Q: What does ML-r2SCAN give for the (131) BaCu4Ge2 surface (space group No. 65)?
A: The surface energy γ is 0.84 J/m2.